a-Be0.9Ti0.1O1.1/single-layer MoSe2; ML-r2SCAN with hybrid band edges (remark: a learned potential made the glass; this method failed a lab check); electron barrier: 2.25 eV
amorphous HfTiO4 on Si; ML-r2SCAN with hybrid band edges (remark: a learned potential made the glass; this method failed a lab check); electron barrier: 0.50 eV
a-Y0.6B0.4O0.91N0.39/Si; ML-r2SCAN with hybrid band edges (remark: a learned potential made the glass; this method failed a lab check); electron barrier: 1.77 eV
amorphous Ta2O5 on monolayer MoTe2; ML-r2SCAN with hybrid band edges (remark: a learned potential made the glass; this method failed a lab check); electron barrier: 0.46 eV